Values estimated by a neural network for known or invented materials (not calculations).

Within ML-r2SCAN with HSE06 band edges, GaAs(100) contacted by RhSn (remark: this method failed a lab check) is found to have a barrier height Φ$_{Bn}$ of 0.7 eV. Within ML-hybrid DFT (HSE06), a Rb$_{2}$CsVS$_{4}$(001) slab [Fddd, no. 70] (from the bulk band edges) is found to have an IP of 5.0 eV. AgBIF$_{4}$ [C2/m, no. 12] was studied in ML-r2SCAN+rVV10, where its electron effective mass equals 1.3 mₑ. Within ML-HSE06+SOC, the interface of HgZnTe (Hg fraction 0.625) with CdMgTe (Cd fraction 0.125) (substrate: CdTe(110)) (remark: this method failed a lab check) is found to have a valence-band edge of Hg$_{0.625}$Zn$_{0.375}$Te above that of Cd$_{0.125}$Mg$_{0.875}$Te of 0.9 eV.